At the ML-r²SCAN level, GeC (P3m1, no. 156) shows an average linear thermal expansivity at T = 300 K of 3.2 ppm/°C.
According to ML-r²SCAN+rVV10 with HSE06 band edges, monolayer PbI₂ in contact with Zn (0001) (remark: this method failed a lab check) has a barrier height ΦBn of -0.02 eV.